Estimates for ideal, clean interfaces

[ML-r2SCAN+rVV10] cubic ScAuSn(110) covered by orthorhombic tin monosulfide (100): work of separation = 1.02 J/m2
[ML-r2SCAN+rVV10] orthorhombic Rb2Se3(010) covered by cubic calcium oxide (100): work of separation = 0.41 J/m2